# Learned estimates of DFT results for possibly hypothetical materials (not simulated directly)

formula & space group & method & shear modulus [GPa] \\
\hline
CaLaMnIrO₆ & Cm & ML-r2SCAN+U & 59 \\
Al₄GaSn₇B₄ & Cm & ML-r2SCAN+rVV10 & 40.4 \\
Y₄Nb₂GeB₈Ir₈ & Pmmn & ML-r²SCAN & 117 \\
Sc₂RbTiN₄ & P2/m & ML-r²SCAN & 86 \\